Estimated by a model fitted to DFT

formula  space group  system  method  remark  result
4H-SiC  P6₃mc  S-O pair (S(Si)–Oᵢ)  ML-estimated HSE  shallow levels aren't counted  (2+/0) transition level above the valence band 1.19 eV
monoclinic HfO₂  P2₁/c  Ba-Mn pair (Ba(Hf)–Mn(Hf))  surrogate HSE  -  binding energy Eb (positive = bound) for neutral defects 1.22 eV
cubic Si  Fd3̄m  migration of the Cd(Si)–V(Si) pair, diamond-cubic, 2+ charge state  surrogate r²SCAN  -  migration barrier 1.59 eV
monoclinic ordered Hf₀.₅Zr₀.₅O₂  Pc  As-W pair (As(O)–W(Zr)), an ordered alloy  surrogate HSE  shallow levels aren't counted  (7+/5+) transition level above the valence band 1.47 eV